| Compound | Symmetry | Theory | Work function [eV] |
|---|---|---|---|
| LaRuY(001) | Pnma, no. 62 | ML-r2SCAN meta-GGA | 2.65 |